Surrogate-model predictions

1. P-3m1 Zr5Te6(10-11) on P-6m2 MoP(0001): ML-predicted r²SCAN+rVV10 interfacial work of separation 2.4 J m⁻²
2. P42/mnm TaO2(100) on P63/mmc Hf(0001): ML-predicted r²SCAN+rVV10 interfacial work of separation 3.2 J m⁻²
3. I4/mmm SrGa4(112) on Fm-3m PbF2(110): ML-predicted r²SCAN+rVV10 (remark: this method failed a lab check: work of separation) interfacial work of separation 0.75 J m⁻²
4. P6/mmm CoSn(10-10) on Fm-3m Ag(111): ML-predicted r²SCAN+rVV10 interfacial work of separation 2.16 J m⁻²
5. hexagonal YB2(11-20) covered by tetragonal WSi2(001): ML-predicted r²SCAN+rVV10 interfacial work of separation 3.08 J m⁻²
6. hexagonal Ti5Si3(10-11) covered by hexagonal Hf(10-11): ML-predicted r²SCAN+rVV10 interfacial work of separation 3.82 J m⁻²
7. cubic RuAl(100) covered by hexagonal PtSn(10-10): ML-predicted r²SCAN+rVV10 interfacial work of separation 3.35 J m⁻²
8. Y(0001) coating on Ta-terminated 211 MAX-structured Ta2AlC(0001): ML-predicted r²SCAN+rVV10 (remark: this method has passed no lab check, and failed one on pairs that react) interfacial work of separation 3.42 J m⁻²
9. cubic SrS(100) covered by α-Mg3Sb2(10-11): ML-predicted r²SCAN+rVV10 interfacial work of separation 0.74 J m⁻²
10. trigonal Ti2O(0001) covered by rhombohedral Sb(01-15): ML-predicted r²SCAN+rVV10 interfacial work of separation 2.68 J m⁻²
11. cubic LaH2(110) covered by hexagonal NbN(10-10): ML-predicted r²SCAN+rVV10 interfacial work of separation 1.93 J m⁻²
12. orthorhombic Al4CO4(110) covered by trigonal Pr2O3(0001): ML-predicted r²SCAN+rVV10 interfacial work of separation 1.46 J m⁻²
13. zinc-blende ZnTe(100) covered by cubic BeSe(110): ML-predicted r²SCAN+rVV10 interfacial work of separation 0.35 J m⁻²
14. Al3Sc(111) coating on W5Si3-structured Mo5Si3(101): ML-predicted r²SCAN+rVV10 (remark: this method has passed no lab check, and failed one on pairs that react) interfacial work of separation 3.36 J m⁻²
15. Pb(001) coating on fluorite-structured NiSi2(111): ML-predicted r²SCAN+rVV10 (remark: this method has passed no lab check, and failed one on pairs that react) interfacial work of separation 1.27 J m⁻²
16. rhombohedral RbTbSe2(10-14) covered by cubic LaMg(100): ML-predicted r²SCAN+rVV10 (remark: this method failed a lab check: work of separation) interfacial work of separation 0.99 J m⁻²